Estimated by a model fitted to DFT

At the estimated r²SCAN+rVV10 level, the Ca2PI (0001) (R-3m)/Ge2As2Te5 (0001) (P-3m1) interface shows a work of separation of 0.17 J/m2.
According to estimated r²SCAN+rVV10, the CoSi (110) (P213)/BiInO3 (010) (Pna21) interface (remark: this method failed a lab check: work of separation) has a work of separation of 2.04 J/m2.
According to estimated r²SCAN+rVV10, the Nb3Si2 (111) (P4/mbm)/HfS2 (0001) (P-3m1) interface (remark: this method failed a lab check: work of separation) has a work of separation of 1.21 J/m2.
At the estimated r²SCAN+rVV10 level, the Ti5Se4 (100) (I4/m)/YCu5 (11-21) (P6/mmm) interface shows a work of separation of 1.27 J/m2.
At the estimated r²SCAN+rVV10 level, the Bi12SiO20 (110) (I23)/Bi4Ge3O12 (110) (I-43d) interface shows a work of separation of 1.32 J/m2.
According to estimated r²SCAN+rVV10, I4/mcm Ta2B(101) on Pm-3m TaIr3(110) has a work of separation of 7.26 J/m2.
According to estimated r²SCAN+rVV10, the TiGe2 (010) (Fddd)/B (10-11) (R-3m) interface (remark: this method failed a lab check: work of separation) has a work of separation of 3.31 J/m2.
According to estimated r²SCAN+rVV10, the TiGa3 (001) (I4/mmm)/Ba3TiS5 (001) (I4/mcm) interface (remark: this method failed a lab check: work of separation) has a work of separation of 1.01 J/m2.
At the estimated r²SCAN+rVV10 level, the CaAg (001) (Cmcm)/ThNi2 (0001) (P6/mmm) interface shows a work of separation of 2.5 J/m2.
At the estimated r²SCAN+rVV10 level, P6422 TaSi2(10-10) on Pm-3m NbIr3(100) shows a work of separation of 5.05 J/m2.
At the estimated r²SCAN+rVV10 level, P63/mmc BN(0001) on Fm-3m K2O(111) shows a work of separation of 0.23 J/m2.
According to estimated r²SCAN+rVV10, the ThRh3 (111) (Pm-3m)/MoO2 (100) (P21/c) interface has a work of separation of 2.15 J/m2.
At the estimated r²SCAN+rVV10 level, the ErMg (111) (Pm-3m)/Na3Sb (0001) (P63/mmc) interface (remark: this method failed a lab check: work of separation) shows a work of separation of 1.13 J/m2.
According to estimated r²SCAN+rVV10, the LuMg (110) (Pm-3m)/BaBiO3 (10-1) (C2/m) interface (remark: this method failed a lab check: work of separation) has a work of separation of 4.66 J/m2.
According to estimated r²SCAN+rVV10, B-terminated Ta2B (001) (CuAl2 structure) covered by Pt (001) (remark: this method has passed no lab check, and failed one on pairs that react) has a work of separation of 5.28 J/m2.
At the estimated r²SCAN+rVV10 level, the InN (11-20) (P63mc)/PtAs2 (100) (Pa-3) interface shows a work of separation of 2.56 J/m2.
At the estimated r²SCAN+rVV10 level, the Li2AgSb (110) (F-43m)/SnO2 (110) (P42/mnm) interface shows a work of separation of 1.79 J/m2.
At the estimated r²SCAN+rVV10 level, Fd-3m TiW(100) [bcc (100)] on Pnnm PtO2(110) (remark: this method failed a lab check: work of separation) shows a work of separation of 6.49 J/m2.
At the estimated r²SCAN+rVV10 level, P63/mmc Co(0001) on P4/mbm Mo3B2(110) shows a work of separation of 5.66 J/m2.
At the estimated r²SCAN+rVV10 level, Fm-3m Al(111) on Fd-3m TiW(110) [bcc (110)] shows a work of separation of 3.86 J/m2.
According to estimated r²SCAN+rVV10, Fm-3m NaF(100) on P-4m2 CdZnTe2(001) [zincblende (100)] has a work of separation of 0.38 J/m2.
According to estimated r²SCAN+rVV10, the MgCu2 (111) (Fd-3m)/V6Si5 (110) (Ibam) interface has a work of separation of 3.26 J/m2.
According to estimated r²SCAN+rVV10, the AlSb (110) (F-43m)/YFeO3 (001) (Pnma) interface has a work of separation of 1.35 J/m2.
At the estimated r²SCAN+rVV10 level, the KCl (100) (Fm-3m)/NaScO2 (10-14) (R-3m) interface shows a work of separation of 0.34 J/m2.
According to estimated r²SCAN+rVV10, Pm-3n Mo3Ge(100) on P-3m1 HfTe2(0001) has a work of separation of 1.55 J/m2.
At the estimated r²SCAN+rVV10 level, the CoGa (110) (Pm-3m)/GaAs (110) (F-43m) interface (remark: this method failed a lab check: work of separation) shows a work of separation of 1.54 J/m2.
According to estimated r²SCAN+rVV10, R-3m LiPb(10-11) on P6/mmm CoSn(10-10) has a work of separation of 1.7 J/m2.
According to estimated r²SCAN+rVV10, the B13C2 (0001) (R-3m)/BaTiO3 (100) (P4mm) interface (remark: this method failed a lab check: work of separation) has a work of separation of 2.81 J/m2.
At the estimated r²SCAN+rVV10 level, the NbAs (103) (I41md)/ZrGe (001) (Pnma) interface shows a work of separation of 1.93 J/m2.
According to estimated r²SCAN+rVV10, the CuAlTe2 (001) (I-42d)/RbSmO2 (0001) (R-3m) interface has a work of separation of 0.46 J/m2.
According to estimated r²SCAN+rVV10, P4/nmm TaMoN(001) on Pm-3m TaIr3(110) has a work of separation of 2.97 J/m2.
According to estimated r²SCAN+rVV10, the Mg (10-11) (P63/mmc)/TaN (10-10) (P-6m2) interface has a work of separation of 1.82 J/m2.